Machine-learning estimates, not calculations

* Im-3m W(100) on Pm-3m CsBr(110): ML-r2SCAN+rVV10 (remark: this method failed a lab check: work of separation) work per unit area to separate the interface into two free surfaces 0.58 J m⁻²
* β-Co(110)/ZnPdF6(0001): ML-r2SCAN+rVV10 (remark: this method failed a lab check: work of separation) work per unit area to separate the interface into two free surfaces 3.07 J m⁻²